Estimates for ideal, clean interfaces

compound; method; remark; work of separation [J/m²]
cubic InSb(111)A/hexagonal BaAgSb(0001) interface; surrogate r²SCAN+rVV10; -; 0.94
tetragonal ZrS(001)/cubic Cu3NbS4(100) interface; surrogate r²SCAN+rVV10; this method failed a lab check: work of separation; 0.68
orthorhombic WP2(010)/tetragonal TaP(103) interface; surrogate r²SCAN+rVV10; -; 1.9
trigonal Ta2C(0001)/trigonal Ag2F(01-11) interface; surrogate r²SCAN+rVV10; -; 3.21
cubic CuAu3(111)/cubic YH2(111) interface; surrogate r²SCAN+rVV10; -; 2.13
cubic Co2FeAl(110)/orthorhombic NaMgF3(010) interface; surrogate r²SCAN+rVV10; this method failed a lab check: work of separation; 0.57
hexagonal LiPd(10-10)/cubic Fe3Al(100) interface; surrogate r²SCAN+rVV10; -; 3.44
orthorhombic SrNbO3(100)/orthorhombic Sc2Se3(001) interface; surrogate r²SCAN+rVV10; this method failed a lab check: work of separation; 1.68
I4/mmm TiH2(112) on Pm-3m LaAlO3(110); surrogate r²SCAN+rVV10; this method failed a lab check: work of separation; 1.95
cubic Au(100)/orthorhombic Ir3Si4(100) interface; surrogate r²SCAN+rVV10; -; 2.7
P63/mmc V2AlC(10-10) on Pm-3m ScPt(110); surrogate r²SCAN+rVV10; -; 2.18
I4/mmm NbPd3(112) on P4/mmm CoPt(100); surrogate r²SCAN+rVV10; -; 4